# ML estimates for real and hypothetical materials (not calculations)

ML-HSE06 + spin-orbit coupling gives the interface of GaAs with Zn$_{0.375}$Mg$_{0.625}$Se$_{0.875}$Te$_{0.125}$, pseudomorphic on InAs(001) (remark: this method failed a lab check) a band offset VBM(GaAs) − VBM(Zn$_{0.375}$Mg$_{0.625}$Se$_{0.875}$Te$_{0.125}$) of 1.24 eV.
ML-HSE06 + spin-orbit coupling predicts that the interface of Zn$_{0.1875}$Cd$_{0.8125}$Se with In$_{0.9375}$Al$_{0.0625}$As$_{0.25}$P$_{0.75}$, pseudomorphic on InP(001) (remark: this method failed a lab check) has a band offset VBM(Zn$_{0.1875}$Cd$_{0.8125}$Se) − VBM(In$_{0.9375}$Al$_{0.0625}$As$_{0.25}$P$_{0.75}$) of -0.41 eV.